Estimates, from a fitted model

Table. ML-estimated refraction index.
Ba3Te2Br2O6 1.9
Pr(HF)(SmF4)2F 1.5
CaH2LiIO3 1.8
Cs2HgPO4 (Cmc21, no. 36) 1.7
BaLi2S2O8 1.6
RbAs3H5AlO12 1.6
BaEu2CoO5 2.2
NH4TaO3 1.8
CaH4O6Se 1.6
Zn6W3Br3N7 2.5
RbY(WO4)2 2.0
La2Be2SiO7 1.9
BaCrI5 (P212121) 2.4
CaH2CI0.8Cl0.2O3 1.7
Sr2NbBiO6 (R-3, no. 148) 2.3
Nd0.06La1.94PdNiO6Pb0.1 2.5